Properties predicted by machine learning for real and hypothetical materials (not simulated directly)

## SrHg2As2 (C2)
ML-r2SCAN results
ħω_p: 0.96 eV

## Sc$_4$IrPt$_5$ (#12)
ML-r2SCAN results
ħω_p: 3.64 eV

## MgAl$_5$Sn$_4$ (#123)
ML-r2SCAN results
ħω_p: 8.95 eV

## Pt$_7$O$_3$ (#12)
ML-r2SCAN results
ħω_p: 3.33 eV